Approximate values from a learned model for known or invented materials (not calculations).

formula; space group; case; functional; remark; transition level above valence band (+1/0) [eV]
monoclinic NCuO2; P2_1/m; N-on-Cu antisite defect (N_Cu); ML-r2SCAN+rVV10 with HSE06 band edges; further charges may be stable; 0.64